Surrogate-model predictions

## L12 CuAu$_{3}$(100) on top of tetragonal Sr$_{2}$Nb$_{5}$O$_{9}$(001)
ML-predicted r2SCAN+rVV10 results
work per unit area to separate the interface into two free surfaces: 1.57 J/m^2

## bcc Nb(100) on top of orthorhombic Ni$_{3}$B(001)
ML-predicted r2SCAN+rVV10 results
work per unit area to separate the interface into two free surfaces: 5.19 J/m^2

## Cu(001)/WSi$_{2}$(101) (molybdenum disilicide type) stack
ML-predicted r2SCAN+rVV10 results
remark: this method has passed no lab check, and failed one on pairs that react
reversible work per unit area to separate the interface into two free surfaces: 3.23 J/m^2

## monoclinic MoO$_{2}$(010) on top of cubic YB$_{6}$(111)
ML-predicted r2SCAN+rVV10 results
work per unit area to separate the interface into two free surfaces: 2.17 J/m^2

## tetragonal FePd(001) on top of cubic FeCo(110)
ML-predicted r2SCAN+rVV10 results
work per unit area to separate the interface into two free surfaces: 5.54 J/m^2

## TiO$_{2}$(101) [I4$_{1}$/amd] on top of post-perovskite CaPtO$_{3}$(110)
ML-predicted r2SCAN+rVV10 results
work per unit area to separate the interface into two free surfaces: 1.94 J/m^2

## anti-ThCr2Si2-type Gd$_{2}$BiO$_{2}$(101) on top of cubic RbI(100)
ML-predicted r2SCAN+rVV10 results
remark: this method failed a lab check: work of separation
work per unit area to separate the interface into two free surfaces: 0.44 J/m^2

## P4/mmm TaRu(111) on Cmcm Pd3S(111)
ML-predicted r2SCAN+rVV10 results
work per unit area to separate the interface into two free surfaces: 4.57 J/m^2